Machine-learning estimates for possibly hypothetical materials (not first-principles results)

ML-r2SCAN with HSE06's shift gives glassy Y0.41Mg0.39Al0.11Ti0.09O0.633N0.478 (remark: a learned potential made the glass; this method failed a lab check) an estimated Tauc gap energy ET of 3.36 eV.